Estimated by a model fitted to DFT

With ML-predicted r²SCAN+rVV10, we obtain for tetragonal In (001) on a hexagonal V2AlC (0001) substrate a work of separation W_sep of 3.03 J m⁻².
With ML-predicted r²SCAN+rVV10, we obtain for cubic AlSb (110) on an orthorhombic PtO2 (100) substrate a work of separation W_sep of 3.28 J m⁻².
With ML-predicted r²SCAN+rVV10, we obtain for orthorhombic Co2Si (101) on a hexagonal Nb2AlC (0001) substrate a work of separation W_sep of 5.51 J m⁻².
Calculations on the Ag (111)–TiAl-ended Ti3AlN (001) (antiperovskite type) interface with ML-predicted r²SCAN+rVV10 (remark: this method has passed no lab check, and failed one on pairs that react) yield a work of separation W_sep of 2.36 J m⁻².
Calculations on the Al (001)–Mo2B (101) (CuAl2 type) interface with ML-predicted r²SCAN+rVV10 (remark: this method has passed no lab check, and failed one on pairs that react) yield a work of separation W_sep of 4.1 J m⁻².
With ML-predicted r²SCAN+rVV10, we obtain for rhombohedral Ca2AsI (10-14) on a monoclinic ZrS3 (001) substrate a work of separation W_sep of 0.41 J m⁻².
Calculations on cubic ErSb (100) on a cubic CaS (100) substrate with ML-predicted r²SCAN+rVV10 (remark: this method failed a lab check: work of separation) yield a work of separation W_sep of 0.51 J m⁻².
With ML-predicted r²SCAN+rVV10, we obtain for Pm-3m PrCd(100) on I41/amd WB(112) a work of separation W_sep of 3.08 J m⁻².
With ML-predicted r²SCAN+rVV10, we obtain for R-3m Ba3Nb2O8(01-12) on C2/m Gd3BiO3(100) a work of separation W_sep of 1.21 J m⁻².
With ML-predicted r²SCAN+rVV10, we obtain for tetragonal NbAs (001) on a rhombohedral Ga3PO7 (11-20) substrate (remark: this method failed a lab check: work of separation) a work of separation W_sep of 3.46 J m⁻².
With ML-predicted r²SCAN+rVV10, we obtain for hexagonal Sc5Ge3 (10-10) on a hexagonal Sc5Si3 (10-10) substrate a work of separation W_sep of 3.67 J m⁻².
Calculations on cubic ZrW2 (100) on a cubic CsCl (100) substrate with ML-predicted r²SCAN+rVV10 (remark: this method failed a lab check: work of separation) yield a work of separation W_sep of 0.9 J m⁻².
With ML-predicted r²SCAN+rVV10, we obtain for monoclinic MoO2 (10-1) on a hexagonal MoC (10-10) substrate a work of separation W_sep of 1.99 J m⁻².
Calculations on I4/m Ti5Se4(100) on P-3m1 Ba3MgNb2O9(11-20) with ML-predicted r²SCAN+rVV10 (remark: this method failed a lab check: work of separation) yield a work of separation W_sep of 1.1 J m⁻².
Calculations on the Al (111)–TaN-ended TaN (10−11) (tungsten carbide structure) interface with ML-predicted r²SCAN+rVV10 (remark: this method has passed no lab check, and failed one on pairs that react) yield a work of separation W_sep of 2.92 J m⁻².
Calculations on hexagonal ZrTe (11-20) on a cubic Pt (110) substrate with ML-predicted r²SCAN+rVV10 yield a work of separation W_sep of 3.85 J m⁻².